Machine-learning estimates, not calculations

Compound  Space group  System  Method  Result
α-quartz SiO2  -  interstitial Li beside a Cu_i interstitial  ML-predicted HSE06  complex binding energy for total charge +2 -0.99 eV
rutile TiO2  -  strontium atom occupying a titanium site beside niobium replacing a titanium atom  ML-HSE06  pair binding energy (Nb_Ti(+1) + Sr_Ti(0) → Nb_Ti–Sr_Ti(+1)) 0.09 eV
zinc-blende ZnTe  -  nearest-neighbour configuration of the In_Zn substitutional defect and the P_Te substitutional defect  ML-predicted HSE06  binding energy in the neutral charge state 2.83 eV
hexagonal La2O3  -  complex of Sr substituting for La and an extra, interstitial Cr atom  surrogate HSE06  binding energy associated with Sr_La(-1) + Cr_i(-2) → Sr_La–Cr_i(-3) -0.01 eV
wurtzite GaN  -  F_N-O_i complex  surrogate HSE06  charge-neutral pair binding energy 4.46 eV
monoclinic HfO2  P21/c  V_Hf-V_Hf complex  ML-predicted HSE06  reaction energy gain for v_Hf(-4) + v_Hf(-4) → v_Hf–v_Hf(-8) -1.76 eV
4H-SiC  P63mc  complex of oxygen substituting for silicon and scandium on the silicon site  ML-predicted HSE06  binding energy (positive if they attract) (O_Si(+2) + Sc_Si(-1) → O_Si–Sc_Si(+1)) 1.66 eV
zinc-blende GaAs  F-43m  tantalum on the gallium site beside niobium at a gallium site  surrogate HSE06  binding energy (positive if they attract) (Nb_Ga(+1) + Ta_Ga(+1) → Nb_Ga–Ta_Ga(+2)) 0.15 eV
β-Ga2O3  -  Mg on Ga's site next to Mo on Ga's site  ML-predicted HSE06  stabilization energy of the pair in Mg_Ga(-1) + Mo_Ga(0) → Mg_Ga–Mo_Ga(-1) 0.02 eV
2H-AlN  -  arsenic substituting for aluminum next to a W_Al substitution  estimated HSE06  fixed-charge binding energy for As_Al(-1) + W_Al(-1) → As_Al–W_Al(-2) 1.21 eV
alpha-Al2O3  R-3c  Sn on Al's site next to Zn on Al's site  ML-estimated HSE06  binding energy (positive if they attract) (Fermi level at mid-gap) 0.63 eV
BN  F-43m  Ca_B-Hf_B complex  ML-predicted HSE06  complex binding energy with E_F at mid-gap 1.03 eV
rock-salt MgO  -  first-neighbour pair formed by a vacant Mg site and a single Ni interstitial  estimated HSE06  energy lowering upon pairing, v_Mg(0) + Ni_i(+3) → v_Mg–Ni_i(+3) 2.8 eV
monoclinic ZrO2  P21/c  O_Zr-Zn_Zr complex  ML-predicted HSE06  binding energy of the complex formed via O_Zr(+1) + Zn_Zr(-1) → O_Zr–Zn_Zr(0) 1.25 eV
fluorite CeO2  -  Nb on Ce's site next to a vacancy of Ce  estimated HSE06  complex binding energy for total charge -3 1.17 eV
C-type Sc2O3  -  Sn on Sc's site next to Sr on Sc's site  ML-estimated HSE06  binding energy (positive if they attract) (Sn_Sc(-1) + Sr_Sc(-1) → Sn_Sc–Sr_Sc(-2)) -0.13 eV